Learned estimates of DFT results for possibly hypothetical materials:

We ran ML-r²SCAN on a neutral platinum monovacancy (VPt) in Ce$_{2}$PtSi (space group Amm2) (Pt-rich) and found that its defect formation enthalpy ΔH$_{f}$ is 2.74 eV. We ran ML-r2SCAN+rVV10 on a neutral sulfur monovacancy (VS) in Bi$_{4}$Pd$_{3}$Pt$_{3}$S$_{12}$ (space group Pm) (S-rich) and found that its defect formation enthalpy ΔH$_{f}$ is 1.65 eV. We ran ML-r2SCAN+rVV10 on a neutral tellurium monovacancy (VTe) in BaSn$_{2}$Te$_{3}$ (space group C2/c) (Te-rich) and found that its defect formation enthalpy ΔH$_{f}$ is 2.31 eV. When a neutral nitrogen monovacancy (VN) in BaThN$_{2}$ (space group R-3m) (N-rich) is calculated with ML-r²SCAN, the defect formation enthalpy ΔH$_{f}$ is 2.70 eV.